Values estimated by a neural network for real and hypothetical materials (not simulated directly):

With ML-r2SCAN, we obtain for a solid solution of beryllium in aluminum at a temperature of 800 K a Gibbs energy of GB segregation of -0.37 eV.
Calculations on a solid solution of nickel in iridium at a temperature of 400 K with ML-r2SCAN yield a Gibbs energy of GB segregation of -0.23 eV.
With ML-r2SCAN, we obtain for a solid solution of tin in tantalum at a temperature of 600 K a Gibbs energy of GB segregation of -0.44 eV.
Calculations on a solid solution of bismuth in silver at a temperature of 750 K with ML-r2SCAN yield a Gibbs energy of GB segregation of -0.31 eV.
Calculations on a solid solution of aluminum in palladium at a temperature of 900 K with ML-r2SCAN yield a Gibbs energy of GB segregation of -0.15 eV.
With ML-r2SCAN, we obtain for a solid solution of calcium in platinum at a temperature of 400 K a Gibbs energy of GB segregation of -0.92 eV.
Calculations on a solid solution of lithium in copper at a temperature of 500 K with ML-r2SCAN yield a Gibbs energy of GB segregation of -0.25 eV.
Calculations on a solid solution of oxygen in cobalt at a temperature of 850 K with ML-r2SCAN yield a Gibbs energy of GB segregation of -0.99 eV.
Calculations on a solid solution of barium in cobalt at a temperature of 800 K with ML-r2SCAN yield a Gibbs energy of GB segregation of -2.19 eV.
Calculations on a solid solution of chlorine in aluminum at a temperature of 500 K with ML-r2SCAN yield a Gibbs energy of GB segregation of -1.42 eV.
With ML-r2SCAN, we obtain for a solid solution of oxygen in molybdenum at a temperature of 850 K a Gibbs energy of GB segregation of -2.63 eV.
Calculations on Li in Ag at 750 K with ML-r2SCAN yield a Gibbs energy of GB segregation of -0.09 eV.